1. ScH2 contact to AlGaAs2(001): ML-r²SCAN with HSE06 band edges (remark: this method failed a lab check) n-type barrier height 0.68 eV
2. Nb4N5 contact to SiGe(001): ML-r²SCAN with HSE06 band edges (remark: this method failed a lab check) n-type barrier height 0.84 eV
3. MoIr3 contact to 6H-SiC(0001): ML-r²SCAN with HSE06 band edges (remark: this method failed a lab check) n-type barrier height 1.82 eV
4. TaB2 on AlAs(001): ML-r²SCAN with HSE06 band edges (remark: this method failed a lab check) n-type barrier height 0.73 eV
5. PtGe2 contact to ZnO(10-10): ML-r²SCAN with HSE06 band edges (remark: this method failed a lab check) n-type barrier height 0.07 eV
6. ScIr contact to Si(110): ML-r²SCAN with HSE06 band edges (remark: this method failed a lab check) n-type barrier height 0.33 eV
7. MoNi3 on 4H-SiC(0001): ML-r²SCAN with HSE06 band edges (remark: this method failed a lab check) n-type barrier height 1.50 eV
8. CrB contact to Ga2AsSb(110): ML-r²SCAN with HSE06 band edges (remark: this method failed a lab check) n-type barrier height -0.03 eV
9. V2C contact to BeTe(110): ML-r²SCAN with HSE06 band edges (remark: this method failed a lab check) n-type barrier height 1.50 eV
10. PdAs2 contact to BP(110): ML-r²SCAN with HSE06 band edges (remark: this method failed a lab check) n-type barrier height 1.30 eV
11. VPt contact to AlGaN2(0001): ML-r²SCAN with HSE06 band edges (remark: this method failed a lab check) n-type barrier height 1.91 eV
12. V2Ga5 contact to InAlAs2(110): ML-r²SCAN with HSE06 band edges (remark: this method failed a lab check) n-type barrier height 0.55 eV
13. CoSi contact to GaP(001): ML-r²SCAN with HSE06 band edges (remark: this method failed a lab check) n-type barrier height 1.28 eV
14. LaPt2 contact to BP(001): ML-r²SCAN with HSE06 band edges (remark: this method failed a lab check) n-type barrier height 1.12 eV
15. Au3In contact to c-BN(110): ML-r²SCAN with HSE06 band edges (remark: this method failed a lab check) n-type barrier height 2.15 eV
16. RuAl contact to Ge(111): ML-r²SCAN with HSE06 band edges (remark: this method failed a lab check) n-type barrier height 0.69 eV
17. VPt2 contact to GaSb(001): ML-r²SCAN with HSE06 band edges (remark: this method failed a lab check) n-type barrier height 0.46 eV
18. PdH contact to Si(110), with interfacial Ge: ML-r²SCAN with HSE06 band edges (remark: this method failed a lab check) n-type barrier height 0.58 eV
19. TaRh3 on β-Ga2O3(-201): ML-r²SCAN with HSE06 band edges (remark: this method failed a lab check) n-type barrier height 0.33 eV
20. Y3Si5 contact to GaN(10-10): ML-r²SCAN with HSE06 band edges (remark: this method failed a lab check) n-type barrier height 0.70 eV
21. TiNi contact to CdSe(10-10): ML-r²SCAN with HSE06 band edges (remark: this method failed a lab check) n-type barrier height -0.22 eV
22. Fe3Ga contact to GaN(0001): ML-r²SCAN with HSE06 band edges (remark: this method failed a lab check) n-type barrier height 1.10 eV
23. ScSb on AlN(0001): ML-r²SCAN with HSE06 band edges (remark: this method failed a lab check) n-type barrier height 2.41 eV
24. YPt2 contact to InGaAs2(001): ML-r²SCAN with HSE06 band edges (remark: this method failed a lab check) n-type barrier height -0.28 eV